Machine-learning estimates, not calculations

ZrH$_2$(101) on PtSe$_2$(0001) by surrogate r2SCAN+rVV10 => W$_{sep}$ 0.94 J/m²
Rh(001) on La-ended La2SiO5(010) (X1 oxyorthosilicate structure) by surrogate r2SCAN+rVV10 (remark: this method failed a lab check: a work of adhesion's change between two substrates) => W$_{sep}$ 1.29 J/m²
AlP(100) on SrSb$_2$O$_6$(10$\bar{1}$2) by surrogate r2SCAN+rVV10 => W$_{sep}$ 2.64 J/m²
P63/mmc Hf2S(0001) on P63mc BeO(10-10) by surrogate r2SCAN+rVV10 (remark: this method failed a lab check: work of separation) => W$_{sep}$ 1.45 J/m²
P63/mmc Ru2B3(10-11) on Im-3m Na(100) by surrogate r2SCAN+rVV10 => W$_{sep}$ 1.66 J/m²
TiB$_2$(10$\bar{1}$1) on MoSi$_2$(101) by surrogate r2SCAN+rVV10 => W$_{sep}$ 3.17 J/m²
SnF$_4$(001) on WS$_2$(0001) by surrogate r2SCAN+rVV10 => W$_{sep}$ 0.19 J/m²
YB$_6$(111) (calcium hexaboride type)–Mg(0001) interface by surrogate r2SCAN+rVV10 (remark: this method has passed no lab check, and failed one on pairs that react) => W$_{sep}$ 1.19 J/m²
Hf$_3$Te$_2$(001) on SrNbO$_3$(010) by surrogate r2SCAN+rVV10 => W$_{sep}$ 0.87 J/m²
Hf(0001) on tetragonal MoO$_2$(101) by surrogate r2SCAN+rVV10 => W$_{sep}$ 4.61 J/m²
Mg$_3$Sb$_2$(10$\bar{1}$1) on PbI$_2$(0001) by surrogate r2SCAN+rVV10 => W$_{sep}$ 0.25 J/m²
hexagonal Co(0001) on Ni$_2$Ge(001) by surrogate r2SCAN+rVV10 => W$_{sep}$ 3.72 J/m²
NiSb$_2$(010) on As$_2$Te$_3$(001) by surrogate r2SCAN+rVV10 (remark: this method failed a lab check: work of separation) => W$_{sep}$ 0.45 J/m²
P6/mmm BaAg5(0001) on Pm-3m LaPd3(111) by surrogate r2SCAN+rVV10 => W$_{sep}$ 2.23 J/m²
ZnGa$_2$O$_4$(110) on InGaAs$_2$(100) [zincblende (110)] by surrogate r2SCAN+rVV10 => W$_{sep}$ 1.17 J/m²
Pt$_2$Si$_3$(10$\bar{1}$0) on Ti$_3$AlC(100) by surrogate r2SCAN+rVV10 => W$_{sep}$ 2.84 J/m²
CuInTe$_2$(110) on LiAlGe(110) by surrogate r2SCAN+rVV10 => W$_{sep}$ 1.37 J/m²
Pd-terminated PdCoO$_2$(0001) (delafossite type)–NiAl(110) interface by surrogate r2SCAN+rVV10 (remark: this method has passed no lab check, and failed one on pairs that react) => W$_{sep}$ 4.85 J/m²
Ni$_3$N(10$\bar{1}$1) on ScAl$_3$(100) by surrogate r2SCAN+rVV10 => W$_{sep}$ 4.66 J/m²
Fm-3m Ag(111) on Fm-3m Yb(111) by surrogate r2SCAN+rVV10 => W$_{sep}$ 2.16 J/m²
F-43m AlSb(110) on Cc Cu2GeS3(010) by surrogate r2SCAN+rVV10 => W$_{sep}$ 0.89 J/m²
Pt(110) on BaSiF$_6$(11$\bar{2}$0) by surrogate r2SCAN+rVV10 (remark: this method failed a lab check: work of separation) => W$_{sep}$ 0.42 J/m²
YH$_2$(110) on TiSe(10$\bar{1}$0) by surrogate r2SCAN+rVV10 => W$_{sep}$ 1.17 J/m²
Si(100) on Na$_2$S(110) by surrogate r2SCAN+rVV10 => W$_{sep}$ 0.87 J/m²
Hf$_3$Si$_2$(110) on Cd(10$\bar{1}$1) by surrogate r2SCAN+rVV10 => W$_{sep}$ 2.92 J/m²
Cu(100) on CoSn$_2$(101) by surrogate r2SCAN+rVV10 => W$_{sep}$ 2.37 J/m²
Pnma BaH2(100) on Pnma SrHfO3(101) by surrogate r2SCAN+rVV10 => W$_{sep}$ 1.67 J/m²
BaF$_2$(111) (fluorite type)–Co(0001) interface by surrogate r2SCAN+rVV10 (remark: this method failed a lab check: a work of adhesion's change between two substrates) => W$_{sep}$ 0.51 J/m²
YSi(010) on YbSi$_2$(10$\bar{1}$1) by surrogate r2SCAN+rVV10 => W$_{sep}$ 1.8 J/m²
CuZn(110) on WO2(111) (tugarinovite structure) by surrogate r2SCAN+rVV10 (remark: this method has passed no lab check, and failed one on pairs that react) => W$_{sep}$ 1.49 J/m²
ScPO$_4$(110) on La$_4$Ti$_3$O$_{12}$(01$\bar{1}$2) by surrogate r2SCAN+rVV10 => W$_{sep}$ 0.94 J/m²
Ta$_4$AlC$_3$(0001) on Th(110) by surrogate r2SCAN+rVV10 => W$_{sep}$ 3.22 J/m²